Rough figures, taken from calculations and perturbed at random

| Formula | Space group | System | Theory | Remark | Result |
|---|---|---|---|---|---|
| baddeleyite (ZrO2) | - | Al on Zr's site next to Cl on O's site | approximate HSE06 | - | E_B (neutral) 5.18 eV |
| HfZrO4 | Pc | Al on Zr's site next to Si on Hf's site, an ordered alloy | approximate HSE06 | some electrons of Al_Zr–Si_Hf(-2) may be the host's own | binding energy of the -2 complex 0.46 eV |
| bulk 2H-WS2 | - | O_S-Re_W complex | approximate HSE06 | the donor level of Re_W is probably too deep | complex binding energy with E_F at mid-gap 0 eV |
| polar orthorhombic HfO2 | - | Ta substituting for Hf and the Mg-on-Hf substitution side by side | approximate HSE06 | the host may rearrange around Mg_Hf–Ta_Hf(+1); the host may rearrange around Mg_Hf(0) | pair binding energy at total charge +1 0.95 eV |